# Values estimated by a neural network (not calculations)

When Mo1 Sn2 Zn3 Zr3 in Amm2 is calculated with ML-DFT (r2SCAN), the K0 is 121 GPa. We ran ML-r2SCAN+rVV10 on As4 Rb2 Zn5 in Cmcm and found that its conduction-band effective mass is 0.150 m₀. When amorphous As44Ge22Te34 is calculated with ML-r2SCAN with HSE06's shift (remark: a learned potential made the glass; this method failed a lab check), the estimated Tauc gap energy ET is 0.64 eV. When C10H8N2O2(201) in C2/c is calculated with ML-DFT (r2SCAN), the ionization potential is 5.57 eV. We ran ML-r2SCAN with HSE06 band edges on Ca replacing La in lanthanum selenite in Pnma (at the chemical potential limit most favorable to the defect) (remark: further charges may be stable) and found that its E_form (EF at midgap) is -0.03 eV. We ran ML-GW (G0W0@HSE06) on As7 Ga6 Ge3 Sb1 in R3m and found that its estimated E_gap is 0.70 eV. We ran ML-DFT (r2SCAN) on Ni1 Pt7 Rh4 in P-3m1 and found that its shear modulus is 104 GPa. We ran ML-DFT (r2SCAN) on a dilute Sb solute in fcc germanium and found that its impurity solution energy relative to its pure element is 0.76 eV. We ran ML-r2SCAN+rVV10 on amorphous Y0.6Sr0.4O0.52N0.52 (remark: a learned potential made the glass) and found that its Young's modulus E is 70 GPa. When As2 Au5 Ti2(010) in Pmc2_1 is calculated with ML-RPBE, the E_ads of OH (RPBE) is -0.20 eV. We ran ML-r2SCAN+rVV10 with HSE06 band edges on P42/mnm CoF2(100) on P-4m2 InGaSb2(100) [zincblende (110)] and found that its barrier height for holes going from the film to the substrate is -2.82 eV. When Au1 Co1 Si1 in P-6m2 is calculated with ML-DFT (r2SCAN), the unscreened plasma frequency is 3.68 eV.